At the ML-r2SCAN meta-GGA level, amorphous Si0.72Al0.28O1.353N0.338 (remark: a learned potential made the glass) shows a formation energy per atom (ΔE_f) of -2.52 eV/atom.

At the ML-r²SCAN+D3 level, amorphous Ge25Si9Te66 (remark: a learned potential made the glass) shows a formation energy per atom (ΔE_f) of 0.05 eV/atom.